Approximate values from a learned model for real and hypothetical materials.

Formula  Space group  Functional  Result
MgCoNiAl  F-43m, no. 216  ML-r²SCAN  estimated energy gap 0.00 eV
MgHfPb4  P6/mmm  ML-r²SCAN  formation enthalpy 0.00 eV atom⁻¹